These calculated values have been blurred a little, so none is exact

crystal; symmetry; case; theory; remark; result
HfO2; Pca2_1; Zr–C defect pair (Zr_Hf–C_O); approximate HSE06 hybrid DFT; -; transition level (+1/+3) above Ev 2.77 eV
h-BN; -; vacancy–N defect pair (V_B–N_B); approximate HSE06 hybrid DFT; v_B can rearrange into a lower defect; complex binding energy (energy released on pairing) for neutral pair from neutral constituents 3.26 eV